Learned estimates of DFT results for possibly hypothetical materials (not calculations):

ML-r2SCAN+rVV10, with PBEsol+U's ε∞ gives Sr5CrSnSbS9 (space group P21) a static dielectric constant of 18.

ML-r2SCAN and r2SCAN+rVV10 gives wurtz-kesterite Ag<sub>2</sub>CdSnS<sub>4</sub> a static dielectric constant of 9.